Surrogate-model predictions

1. cubic Na2S (111) on top of trigonal SrMg2Sb2 (0001): ML-r2SCAN+rVV10 work per unit area to separate the interface into two free surfaces 1 J/m^2
2. orthorhombic Ni2Si (001) on top of cubic Lu2Ti2O7 (110): ML-r2SCAN+rVV10 (remark: this method failed a lab check: work of separation) work per unit area to separate the interface into two free surfaces 1.66 J/m^2
3. orthorhombic Y3Ge5 (010) on top of monoclinic TaAs2 (20-1): ML-r2SCAN+rVV10 work per unit area to separate the interface into two free surfaces 1.82 J/m^2
4. rhombohedral SbI3 (10-11) on top of tetragonal CaWO4 (001): ML-r2SCAN+rVV10 work per unit area to separate the interface into two free surfaces 0.3 J/m^2
5. cubic ZrW2 (110) on top of rhombohedral LaAlO3 (11-20): ML-r2SCAN+rVV10 (remark: this method failed a lab check: work of separation) work per unit area to separate the interface into two free surfaces 2.51 J/m^2
6. P63/mmc Sm(0001) on Cmcm TlI(010): ML-r2SCAN+rVV10 (remark: this method failed a lab check: work of separation) work per unit area to separate the interface into two free surfaces 1.15 J/m^2
7. tetragonal MoSi2 (110) on top of cubic LaMg (110): ML-r2SCAN+rVV10 work per unit area to separate the interface into two free surfaces 2.62 J/m^2
8. cubic YPt3 (100) on top of tetragonal CdGeAs2 (100): ML-r2SCAN+rVV10 (remark: this method failed a lab check: work of separation) work per unit area to separate the interface into two free surfaces 2.83 J/m^2